Crystal; Method; Remark; Electron Schottky barrier [eV]
Mg2PN3 (100) [Cmc21] covered by Ta2Si (101) [I4/mcm]; ML-r²SCAN+rVV10 with HSE06 band edges; this method failed a lab check; 2.60
LaSeF (0001) [P63/mmc] covered by CuAl2 (110) [I4/mcm]; ML-r²SCAN+rVV10 with HSE06 band edges; this method failed a lab check; -0.06
P-6m2 NbN(10-12) on Fm-3m MgO(100); ML-r²SCAN+rVV10 with HSE06 band edges; this method failed a lab check; 2.40
AgCu2PS4 (010) [Pmn21] covered by In (101) [I4/mmm]; ML-r²SCAN+rVV10 with HSE06 band edges; this method failed a lab check; 1.12
WS2 (0001) [P63/mmc] covered by Nb2C (100) [Pnma]; ML-r²SCAN+rVV10 with HSE06 band edges; this method failed a lab check; 0.53
Fm-3m ZrN(100) on F-43m ThNiSn(100); ML-r²SCAN+rVV10 with HSE06 band edges; this method failed a lab check; -0.12
KZnF3 (100) [Pm-3m] covered by ErSb (100) [Fm-3m]; ML-r²SCAN+rVV10 with HSE06 band edges; "this method failed a lab check; 4f levels left out"; 1.20
Lu2Si2O7 (010) [C2/m] covered by Sn (110) [I41/amd]; ML-r²SCAN+rVV10 with HSE06 band edges; this method failed a lab check; 2.94